Estimated by a model fitted to DFT

θ-Al2O3, Br_O–V_O pair in charge state +1
functional: ML-predicted r2SCAN
long-range migration barrier: 4.23 eV

ZrO2 (space group P21/c), As_O + V_O complex with charge +3, monoclinic
functional: ML-predicted HSE06
migration barrier: 2.53 eV

SiC (space group P63mc), Au_C-V_C pair [+1], 4H
functional: ML-HSE06
migration energy: 4.13 eV

In2O3 (space group Ia-3), H interstitial, q = +1, bixbyite
functional: estimated HSE06
migration energy: 1 eV

zinc-blende ZnS, Si_S-V_S pair carrying total charge -2
functional: ML-estimated r2SCAN
migration barrier: 2.8 eV

BAs (space group F-43m), 0 state of interstitial Pt atoms, zinc-blende
functional: ML-r2SCAN
migration enthalpy: 1.21 eV

zinc-blende GaSb, P atom at an interstitial site with charge 0
functional: ML-HSE06
energy barrier for diffusion (excluding formation): 0.65 eV